Machine-learning estimates, not calculations

ML-HSE06 run on α-Al2O3 (R-3c), Ga on Al's site next to Lu on Al's site (remark: shallow levels aren't counted) finished: (0/2-) CTL above the VBM = 7.25 eV
estimated HSE06 run on BN (F-43m), F on N's site next to interstitial Cu finished: complex binding energy (positive means attraction) for (F_{N}-Cu_{i})^• from F_{N}^× + Cu_{i}^• = 1.91 eV
ML-HSE06 run on 4H-SiC (P63mc), B on C's site next to Mg on C's site finished: complex binding energy (positive means attraction) for E_F at midgap = 0.56 eV
ML-HSE06 run on wurtzite ZnO (P63mc), Ag on Zn's site next to Be on Zn's site finished: complex binding energy (positive means attraction) for (Ag_{Zn}-Be_{Zn})′ from Ag_{Zn}′ + Be_{Zn}^× = 0.2 eV
ML-predicted HSE06 run on monoclinic hafnium oxide (P21/c, No. 14), Li_{i}-Hf_{i} pair finished: complex binding energy (positive means attraction) for (Hf_{i}-Li_{i})^•• from Hf_{i}^• + Li_{i}^• = 0.06 eV
ML-estimated r2SCAN run on zinc selenide, interstitial P (P_{i}) diffusion, q=0 finished: migration barrier = 0.76 eV
estimated HSE06 run on diamond cubic Si (Fd-3m), Pd on Si's site next to interstitial Fe (remark: shallow levels aren't counted) finished: (0/-) CTL above the VBM = 0.95 eV
ML-estimated r2SCAN run on zircon-type hafnium silicate (I41/amd, No. 141), interstitial Ag (Ag_{i}) diffusion, q=-1 finished: migration barrier = 0.24 eV
surrogate HSE06 run on rutile SnO2 (P42/mnm), Ge on Sn's site next to interstitial H finished: complex binding energy (positive means attraction) for (Ge_{Sn}-H_{i})^• from Ge_{Sn}^× + H_{i}^• = 0.21 eV
ML-estimated HSE06 run on quartz (silica) (P3221, No. 154), Li_{i}-Al_{Si} pair (remark: shallow levels aren't counted) finished: (0/2-) CTL below the CBM = 0.24 eV
ML-predicted HSE06 run on monoclinic IGZO (P2/m, No. 10), vanadium interstitial complexed with In-site Hf, ordered alloy phase finished: complex binding energy (positive means attraction) for (Hf_{In}-vanadium_{i})^•••• from Hf_{In}^• + vanadium_{i}^••• = -0.84 eV
estimated HSE06 run on CuAu-I ordered InGaAs2 (P-4m2), vacancy of In next to interstitial Ni, an ordered alloy finished: complex binding energy (positive means attraction) for neutral pair from neutral constituents = 1.74 eV
surrogate HSE06 run on bromellite (beryllium oxide), Li_{i}-Cu_{Be} pair (remark: shallow levels aren't counted) finished: (+/0) CTL above the VBM = 3.03 eV
ML-HSE06 run on beta-gallium oxide (C2/m, No. 12), Ga_{i}-Mo_{Ga} pair (remark: shallow levels aren't counted) finished: (4+/3+) CTL above the VBM = 1.75 eV
estimated HSE06 run on MgO (Fm-3m), Ge on Mg's site next to N on O's site finished: complex binding energy (positive means attraction) for neutral pair from neutral constituents = 3.23 eV
ML-predicted HSE06 run on A-lanthanum oxide, Mn_{i}-Lu_{La} pair finished: complex binding energy (positive means attraction) for (Lu_{La}-Mn_{i})^••••• from Lu_{La}^× + Mn_{i}^••••• = 0.58 eV
ML-predicted HSE06 run on gallium arsenide, Si_{As}-Sc_{Ga} pair (remark: shallow levels aren't counted) finished: (0/-) CTL below the CBM = 1.2 eV
ML-HSE06 run on beta-Si3N4 (P63/m), Ti on Si's site next to Y on Si's site (remark: shallow levels aren't counted) finished: (2-/3-) CTL above the VBM = 5.74 eV
ML-estimated HSE06 run on 2H-tungsten diselenide, Ga_{W}-B_{W} pair finished: complex binding energy (positive means attraction) for (B_{W}-Ga_{W})′′ from B_{W}′ + Ga_{W}′ = 0.09 eV
estimated HSE06 run on wurtzite GaN (P63mc), C on Ga's site next to interstitial C finished: complex binding energy (positive means attraction) for neutral pair from neutral constituents = 3.64 eV
ML-predicted HSE06 run on gallium antimonide, N_{i}-F_{i} pair finished: complex binding energy (positive means attraction) for neutral pair from neutral constituents = 1.14 eV
estimated HSE06 run on quartz-type germanium dioxide, Cu_{Ge}-Cd_{Ge} pair (remark: shallow levels aren't counted) finished: (3-/4-) CTL above the VBM = 4.49 eV
surrogate HSE06 run on α-SnO (P4/nmm), Y on Sn's site next to interstitial Be finished: complex binding energy (positive means attraction) for (Y_{Sn}-Be_{i})^• from Y_{Sn}^• + Be_{i}^•• + 2 e⁻ = -0.18 eV
surrogate HSE06 run on monoclinic zirconia (P21/c, No. 14), V_{Zr}-V_{O} pair finished: complex binding energy (positive means attraction) for (V_{O}-V_{Zr})′′ from V_{O}^•• + V_{Zr}′′′′ = 3.08 eV
ML-estimated HSE06 run on cubic diamond (carbon), K_{i}-Al_{C} pair finished: complex binding energy (positive means attraction) for (Al_{C}-K_{i})^• from Al_{C}^× + K_{i}^• = 0.85 eV
surrogate HSE06 run on aluminum nitride, Ti_{Al}-Ta_{Al} pair (remark: shallow levels aren't counted) finished: (0/-) CTL above the VBM = 4.86 eV
surrogate HSE06 run on cubic yttrium oxide (Ia-3, No. 206), O_{i}-Ga_{Y} pair finished: complex binding energy (positive means attraction) for (Ga_{Y}-O_{i})^× from Ga_{Y}^× + O_{i}^× = 0.5 eV
ML-estimated HSE06 run on Cu2O (Pn-3m), Si on Cu's site next to interstitial Mn finished: complex binding energy (positive means attraction) for neutral pair from neutral constituents = 0.7 eV
estimated r2SCAN run on germanium, interstitial vanadium diffusion, q=+3 finished: migration barrier = 0.98 eV